Neural-network predictions (not first-principles results):

| Crystal | Symmetry | Method | Hole mass [m_e] |
|---|---|---|---|
| Hf2Cu2AlSb | I-42d | ML-r2SCAN | 1.15 |
| LiCd₂GaO₄ | Pc, No. 7 | ML-r2SCAN | 2.61 |